Surrogate-model predictions

{"formula": "monoclinic HfO2", "case": "N at an interstitial site in the first coordination shell of a single Y atom replacing Hf", "xc": "ML-estimated HSE06", "remark": "shallow levels aren't counted", "ε(-1/-2) above the valence band maximum [eV]": 2.86}
{"formula": "tetragonal GeO2", "case": "La on Ge's site next to interstitial Mn", "xc": "ML-predicted HSE06", "remark": "shallow levels aren't counted", "(+2/+1) level measured from the valence band maximum [eV]": 1.66}
{"formula": "α-Al2O3", "case": "Re occupying one Al site immediately neighbouring F occupying one O site", "xc": "surrogate HSE06", "remark": "shallow levels aren't counted", "transition level above valence band (+3/+2) [eV]": 2.4}
{"formula": "diamond cubic Si", "sg": "Fd-3m", "case": "complex of a Co atom at an interstitial site and a Si_i interstitial", "xc": "ML-predicted HSE06", "remark": "shallow levels aren't counted", "transition level above valence band (0/-1) [eV]": 0.95}
{"formula": "wurtzite AlN", "case": "nearest-neighbor pair of a N interstitial and As in place of one N atom", "xc": "ML-predicted HSE06", "remark": "shallow levels aren't counted", "+2/+1 ionization level above the VBM [eV]": 1.62}
{"formula": "2H-MoS2", "sg": "P63/mmc", "case": "C_Mo-Cu_i complex", "xc": "ML-estimated HSE06", "remark": "shallow levels aren't counted", "0/-1 thermodynamic level (from VBM) [eV]": 0.35}
{"formula": "monoclinic ZrO2", "case": "first-neighbour pair formed by a single Ti atom replacing Zr and a single Mo atom replacing Zr", "xc": "surrogate HSE06", "remark": "shallow levels aren't counted", "ε(+2/+1) referenced to the valence band edge [eV]": 2.81}
{"formula": "zinc-blende ZnS", "case": "extra C atom between lattice sites paired with the C_S substitutional defect at nearest-neighbour distance", "xc": "ML-HSE06", "remark": "shallow levels aren't counted", "ε(+2/+1) referenced to the valence band edge [eV]": 0.31}
{"formula": "Hf0.5Zr0.5O2 in hafnia's polar orthorhombic form, with Hf and Zr in alternate (001) planes", "case": "interstitial N beside substitutional Al on the Zr sublattice", "xc": "ML-predicted HSE06", "remark": "shallow levels aren't counted", "E(+1/0) − E_VBM [eV]": 2.57}
{"formula": "wurtzite GaN", "case": "Y on the Ga site beside Li substituting for Ga", "xc": "ML-HSE06", "remark": "shallow levels aren't counted", "thermodynamic charge transition level (+1/0) from the valence band [eV]": 0.11}
{"formula": "rock-salt MgO", "case": "S in place of one O atom next to a missing O atom", "xc": "estimated HSE06", "remark": "shallow levels aren't counted", "ε(+1/0) referenced to the valence band edge [eV]": 3.9}
{"formula": "cubic In2O3", "case": "complex of one As atom in place of a host In atom and Be at a site normally held by In at nearest-neighbour separation", "xc": "ML-predicted HSE06", "remark": "shallow levels aren't counted", "+2/+1 charge-state transition energy above the VBM [eV]": 0.66}
{"formula": "4H-SiC", "case": "Fe_i-Li_i pair", "xc": "ML-HSE06", "remark": "shallow levels aren't counted", "+1/-1 level, VBM-referenced [eV]": 2.95}
{"formula": "α-quartz SiO2", "case": "substitutional F on the O site directly beside a single Cr interstitial", "xc": "estimated HSE06", "remark": "shallow levels aren't counted", "position of the +3/+2 level above the VBM [eV]": 1.47}
{"formula": "HfSiO4", "sg": "I41/amd", "case": "B_Si-S_O complex", "xc": "estimated HSE06", "remark": "shallow levels aren't counted", "ε(+1/-1) referenced to the valence band edge [eV]": 2.61}
{"formula": "2H-WSe2", "sg": "P63/mmc", "case": "first-neighbour pair formed by the Na-on-W substitution and one Al atom in place of a host W atom", "xc": "ML-predicted HSE06", "remark": "shallow levels aren't counted", "0/-1 thermodynamic level (from VBM) [eV]": 0.39}
{"formula": "zinc-blende CdTe", "sg": "F-43m", "case": "complex of Hf on the Cd site and Sc in place of one Cd atom", "xc": "ML-HSE06", "remark": "shallow levels aren't counted", "position of the +3/+1 level above the VBM [eV]": 1.22}
{"formula": "beta-Si3N4", "case": "Ag on Si's site next to a vacancy of N", "xc": "estimated HSE06", "remark": "shallow levels aren't counted", "thermodynamic charge transition level (+2/0) from the valence band [eV]": 0.73}
{"formula": "rhombohedral LaAlO3", "sg": "R-3c", "case": "single Li interstitial immediately neighbouring La occupying one Al site", "xc": "surrogate HSE06", "remark": "shallow levels aren't counted", "+3/+2 thermodynamic level (from VBM) [eV]": 0.24}
{"formula": "SiGe, ordered as zinc blende (the real alloy is random)", "case": "P on the Ge site beside Na at a Si site", "xc": "ML-predicted HSE06", "remark": "shallow levels aren't counted", "transition level for -1/-2 relative to the VBM [eV]": 0.69}
{"formula": "3C-GaP", "case": "Br on P's site next to Zn on Ga's site", "xc": "estimated HSE06", "remark": "shallow levels aren't counted", "0/-1 level relative to the VBM [eV]": 2}
{"formula": "cubic diamond (C)", "case": "one Cr atom in an interstitial position directly beside Al substituting for C", "xc": "estimated HSE06", "remark": "shallow levels aren't counted", "(+1/0) level measured from the valence band maximum [eV]": 3.06}
{"formula": "monoclinic Ga2O3", "case": "Co interstitial as a nearest neighbour of a single H interstitial", "xc": "surrogate HSE06", "remark": "shallow levels aren't counted", "energy of the +3/+2 transition above the valence band top [eV]": 2.08}
{"formula": "zinc-blende ZnSe", "sg": "F-43m", "case": "first-neighbour pair formed by one Fe atom in an interstitial position and the Zn vacancy", "xc": "ML-predicted HSE06", "remark": "shallow levels aren't counted", "energy of the +2/+1 transition above the valence band top [eV]": 0.12}
{"formula": "ZrSiO4", "sg": "I41/amd", "case": "beryllium at a silicon site paired with lutetium replacing a zirconium atom", "xc": "ML-estimated HSE06", "remark": "shallow levels aren't counted", "E(+1/0) − E_VBM [eV]": 0.42}
{"formula": "rutile SnO2", "sg": "P42/mnm", "case": "nearest-neighbor pair of sulfur substituting for oxygen and a Ge_Sn substitution", "xc": "surrogate HSE06", "remark": "shallow levels aren't counted", "ε(+4/+2) − E_V [eV]": 1.02}
{"formula": "wurtzite BeO", "case": "Cu interstitial adjacent to the Li-on-Be substitution", "xc": "ML-HSE06", "remark": "shallow levels aren't counted", "transition level above valence band (+2/+1) [eV]": 0.71}